To the reader: each result here is what a machine-learned model estimates the named functional would give, not a calculation or measurement. Some random noise has been added.

The interface segregation energy (lowest-energy interface site minus semiconductor bulk site) that ML-predicted r2SCAN assigns to interstitial vanadium at the junction of IrGa and Si(111) (remark: an idealized interface) is -2.6 eV.
Going by ML-predicted r2SCAN, the solute segregation energy (energy with the dopant at its preferred interface site less that with it in the semiconductor) for Mg on the Ge sublattice placed at the TiSi2 (C54)-on-Ge(001) interface (remark: an idealized interface) should be -1.9 eV.
Estimated interface segregation energy (referenced to the dopant inside the semiconductor, negative if the best interface site attracts it) for Sb on a host lattice site at an interface site in the V3Ge/SiGe(110) stack (remark: an idealized interface) (ML-predicted r2SCAN): -1.2 eV.
Based on ML-predicted r2SCAN, the bulk-to-interface transfer energy (dopant energy at the best interface site minus that in the semiconductor) for the Zr interstitial at the Si(001) face beneath a layer of Os (remark: an idealized interface) is estimated at about -2.82 eV.
[ML-predicted r2SCAN] The best-site segregation energy (interface minus semiconductor interior) for one B atom in place of a host Si atom in the interfacial region of RhSi/SiGe(110) (remark: an idealized interface) is -0.5 eV.
Next is Sc at an interstitial site at the interface of amorphous AlLaO3 on Ge(001) (remark: an idealized interface; a learned potential made the glass), where ML-predicted r2SCAN puts the interfacial segregation energy (energy at the preferred interface site, taking the semiconductor interior as zero) at about -4.8 eV.
The ML-predicted r2SCAN value of the segregation energy (final minus initial energy as the dopant leaves the semiconductor interior for the best interface site) for the In-on-Si substitution where HfMo2 meets Si(001) (remark: an idealized interface) is -1.98 eV.
Turning to the LaSi2 (ThSi2 type)/Ge(001) interface with Si at a site normally held by Ge (remark: an idealized interface), the ML-predicted r2SCAN interface segregation energy amounts to 0.42 eV.
For a single Li interstitial at the interface between BaGe6 and Si(110) (remark: an idealized interface), we find the ML-predicted r2SCAN segregation energy (best interface site versus semiconductor bulk, negative values favour pile-up) to be -1.0 eV.
Checked the ML-predicted r2SCAN dopant segregation energy (positive if the dopant prefers the semiconductor interior to every interface site) for substitutional Te at the buried interface of Hf5Ge3-covered Ge(111) (remark: an idealized interface) and got -1.88 eV.
Next is one Nb atom in an interstitial position placed at the Hf2Cu-on-Si(110) interface (remark: an idealized interface), where ML-predicted r2SCAN puts the segregation energy (final minus initial energy as the dopant leaves the semiconductor interior for the best interface site) at -2.1 eV.
With the ML-predicted r2SCAN functional, the energy of segregation (dopant at the optimal interface site minus dopant in the semiconductor) for an interface between amorphous Al0.5Ca0.5O0.91N0.23 and Si3Ge(001) containing a single Sb atom replacing Si (remark: an idealized interface; a learned potential made the glass) works out to -0.1 eV.
Property: segregation energy (final minus initial energy as the dopant leaves the semiconductor interior for the best interface site); system: an interstitial Mo atom sitting between the Hf2Ga3 film and the Ge(111) surface (remark: an idealized interface); ML-predicted r2SCAN value: -2.9 eV.
Within ML-predicted r2SCAN, the segregation energy (energy change on moving the dopant from inside the semiconductor to its most stable interface site) for an extra N atom between lattice sites where Ta2Si meets Si(001) (remark: an idealized interface) comes to -1.8 eV.
Based on ML-predicted r2SCAN, the segregation energy (energy change on moving the dopant from inside the semiconductor to its most stable interface site) for an interface between RhSi and Si(110) containing substitutional Se (remark: an idealized interface) is estimated at about -1.73 eV.
Going by ML-predicted r2SCAN, the bulk-to-interface segregation energy for an extra C atom between lattice sites at the plane of contact between LaSi2 (ThSi2 type) and Ge(001) (remark: an idealized interface) should be about -2.0 eV.
Question: For the Ti3Pd5/Si(110) interface with substitutional Ga on the Si site (remark: an idealized interface), what is the interface segregation energy (lowest-energy interface site minus semiconductor bulk site) in ML-predicted r2SCAN? Answer: about -0.6 eV.
